Estimates, from a fitted model

Columns: ML-estimated Debye temperature Θ_D [kelvin]; ML-estimated polycrystalline Young's modulus [GPa]; ML-estimated thermal conductivity [W/(m K)]
Ir4Co7Ge6: 314 210 5.9
TbGaCu: 309 120 18
GdCoO3: 463 240 5.6
Ag3Ni2SbO6: 311 110 2.8
VCuAgTe4: 145 29 1.0
AlCrNi2B2: 616 300 8
SrCu2Sb0.25As1.75: 233 71 12
BaMn2N2: 375 120 3.6